Estimates, from a fitted model

Columns: ML-estimated electronic permittivity; ML-estimated forbidden gap [eV]; ML-estimated enthalpy of formation [eV per atom]
Co3S4O10Br2, 3.32 3.57 -1.2
Ni1.02Bi0.04O1.96, 9.8 0.89 -0.9
SrCeHoO4, 3.82 3.37 -3.7
Yb2BaO4, 3.94 4.36 -3.6
Gd0.32Sm0.68ScO3, 4.36 5.59 -3.9
F5GaMn, 2.07 6.52 -2.9
ZnCdO2, 4.39 2.72 -1.5
Lu2MnCuO6, 5.8 1.38 -2.7